Estimated by a model fitted to DFT

## P4/mmm MnPt (110)/Fm3̄m PaN (111) interface
surrogate r²SCAN+rVV10 results
work of separation (WoS): 3.53 J m⁻²

## P4₂/mnm RuO₂ (110)/C2/m Ca₃V₂O₈ (100) interface
surrogate r²SCAN+rVV10 results
remark: this method failed a lab check: work of separation
work of separation (WoS): 0.79 J m⁻²

## Pm3̄m BaMoO₃ (111)/Pnnm RuP₂ (010) interface
surrogate r²SCAN+rVV10 results
remark: this method failed a lab check: work of separation
work of separation (WoS): 2.85 J m⁻²

## P6₃/mmc Ti₂InN (0001)/R3̄m Y₂C (101̄4) interface
surrogate r²SCAN+rVV10 results
work of separation (WoS): 2.74 J m⁻²

## P6₃/mmc Zr₂InN (101̄0)/Fm3̄m Ni (100) interface
surrogate r²SCAN+rVV10 results
work of separation (WoS): 2.64 J m⁻²

## I4₁md TaP (101)/R3̄m LaCuO₂ (011̄2) interface
surrogate r²SCAN+rVV10 results
remark: this method failed a lab check: work of separation
work of separation (WoS): 1.58 J m⁻²

## R3̄m NaHoS₂ (0001)/Pnma GeSe (100) interface
surrogate r²SCAN+rVV10 results
work of separation (WoS): 0.34 J m⁻²

## Imm2 SrSi₆N₈ (010)/P4₁2₁2 TeO₂ (100) interface
surrogate r²SCAN+rVV10 results
work of separation (WoS): 1.82 J m⁻²

## Fm3̄m PtIn₂ (110)/P3₁21 Se (101̄0) interface
surrogate r²SCAN+rVV10 results
remark: this method failed a lab check: work of separation
work of separation (WoS): 0.96 J m⁻²

## Pm3̄m NdCd (100)/Fm3̄m Pd (100) interface
surrogate r²SCAN+rVV10 results
work of separation (WoS): 4.62 J m⁻²

## Fm3̄m CoSi₂ (111)/P3̄m1 CaMg₂As₂ (0001) interface
surrogate r²SCAN+rVV10 results
remark: this method failed a lab check: work of separation
work of separation (WoS): 1.35 J m⁻²

## P6̄2m CaP (101̄0)/Cmce P (010) interface
surrogate r²SCAN+rVV10 results
work of separation (WoS): 0.96 J m⁻²

## C2/m Ni₃Sn₄ (001)/Fm3̄m K₂PdCl₆ (111) interface
surrogate r²SCAN+rVV10 results
remark: this method failed a lab check: work of separation
work of separation (WoS): 0.92 J m⁻²

## I4̄2m Cu₂CdGeTe₄ (001)/Pnnm PtO₂ (110) interface
surrogate r²SCAN+rVV10 results
work of separation (WoS): 1.06 J m⁻²

## Fm3̄m Al (100)/Pm3̄m ScAl₃ (111) interface
surrogate r²SCAN+rVV10 results
work of separation (WoS): 2.1 J m⁻²

## P-3m1 ZrTe2(0001) on Fm-3m Cu(110)
surrogate r²SCAN+rVV10 results
work of separation (WoS): 1.2 J m⁻²

## P6₃/m Sr₃GaN₃ (0001)/R3̄ BiI₃ (0001) interface
surrogate r²SCAN+rVV10 results
work of separation (WoS): 0.49 J m⁻²

## Cm ScAl₃N₄ (010) [wurtzite (11-20)]/P3̄m1 MgBr₂ (0001) interface
surrogate r²SCAN+rVV10 results
work of separation (WoS): 0.31 J m⁻²

## Pm3̄m PrMg (110)/C2/m Pt₃Si (111̄) interface
surrogate r²SCAN+rVV10 results
work of separation (WoS): 3.51 J m⁻²

## Pm3̄m TiRe (100)/P6̄m2 ZrTe (101̄0) interface
surrogate r²SCAN+rVV10 results
work of separation (WoS): 1.86 J m⁻²

## Cmcm Nb₂B₃ (010)/I4₁/amd YVO₄ (100) interface
surrogate r²SCAN+rVV10 results
remark: this method failed a lab check: work of separation
work of separation (WoS): 1.68 J m⁻²

## Cmc2₁ BaZnF₄ (010)/Pnma GaO₂H (100) interface
surrogate r²SCAN+rVV10 results
work of separation (WoS): 0.48 J m⁻²

## P6₃/mcm Y₅Si₃ (101̄0)/Pnma IrSi (101) interface
surrogate r²SCAN+rVV10 results
work of separation (WoS): 3.43 J m⁻²

## Fm3̄m Pd (111)/P4/nmm InBi (001) interface
surrogate r²SCAN+rVV10 results
work of separation (WoS): 1.82 J m⁻²